According to ML-r2SCAN with spin–orbit coupling, KSbBr4 in C2/c has a coefficient α of the linear-in-k spin splitting in the conduction band of 0.0000 eV Å.
At the ML-r2SCAN meta-GGA level, As$_{3}$Co$_{2}$GeIr$_{2}$Sr$_{2}$ in R-3m shows a 650 nm reflectance of 49.2 %.
According to ML-r2SCAN meta-GGA, CrMnRhZn in F-43m has an interband ε$_{2}$ at 2 eV of 19.6.
According to ML-r2SCAN meta-GGA, MgSc2O4 in Fd-3m has a crystallographic density D$_{x}$ of 3.55 g/cm3.
At the ML-r2SCAN meta-GGA level, GePd$_{9}$Sb$_{2}$ in P4/mmm shows a DOS at E$_{F}$ with SOC of 0.630 per eV per atom.
According to ML-r2SCAN meta-GGA, MnSe$_{3}$Ti$_{4}$ in C2 has a ρλ product along the best axis of 31.1 ×10⁻¹⁶ Ω m².
According to ML-r2SCAN meta-GGA, AuSc$_{2}$ in Cmcm has a 650 nm reflectance of 52.0 %.
According to ML-r2SCAN meta-GGA, Mg5Zn7In2Ge6 in P4mm has an ε$_{2}$ at 633 nm of 34.8.